Approximate values: calculated results with some random noise added.

Within approximate r²SCAN, the transition level above valence band (0/-2) for the (C<sub>N</sub>–C<sub>N</sub>) defect complex in β-silicon nitride (P6<sub>3</sub>/m) comes to 2.63 eV.
Modelling the (Va<sub>N</sub>–H<sub>i</sub>) defect complex in cubic boron nitride (BN) (F-43m) (remark: the atom fills the vacancy; v_N–H_i can rearrange into a lower defect) with approximate PBE0, one finds that the transition level above valence band (+2/+1) is 3.8 eV.
Based on approximate HSE, the transition level above valence band (+1/0) for the (Mg<sub>Si</sub>–P<sub>Si</sub>) defect complex in quartz (silica) (P3<sub>2</sub>21) (remark: the host may rearrange around Mg_Si–P_Si(+1)) is estimated at about 1.4 eV.
Here the transition level above valence band (0/-1) for the (C<sub>N</sub>–Zn<sub>Al</sub>) defect complex in wurtzite aluminum nitride is given by approximate HSE as about 1.2 eV.
Property: transition level above valence band (+2/+1); system: the (B<sub>Si</sub>–Cl<sub>C</sub>) defect complex in 4H-silicon carbide; approximate r²SCAN value: about 2.3 eV.
Q: What is the approximate PBE0 transition level above valence band (0/-1) for the (C<sub>O</sub>–Ga<sub>Al</sub>) defect complex in corundum (alumina)? A: 4.18 eV.
The approximate r²SCAN prediction for the transition level above valence band (0/-1) of the (Ca<sub>La</sub>–Va<sub>O</sub>) defect complex in rhombohedral lanthanum aluminate (R-3c) is about 3.29 eV.
In the approximate HSE description of the (Nb<sub>Hf</sub>–S<sub>O</sub>) defect complex in monoclinic hafnium oxide (P2<sub>1</sub>/c) (remark: a level of Nb_Hf–S_O may be missing), the transition level above valence band (0/-1) is about 4.15 eV.
Result for the (O<sub>i</sub>–O<sub>i</sub>) defect complex in C-type yttrium oxide, approximate r²SCAN level, transition level above valence band (0/-2): 1.03 eV.
Within approximate r²SCAN, the transition level above valence band (+1/-1) for P<sub>Si</sub> in orthorhombic disilicon dinitride oxide (Si<sub>2</sub>N<sub>2</sub>O) (Cmc2<sub>1</sub>) comes to about 3.96 eV.
Estimated transition level above valence band (-1/-2) for Zn on Ga's site next to Zn on Ga's site in zinc-blende GaAs (F-43m) (approximate HSE): 0.1 eV.
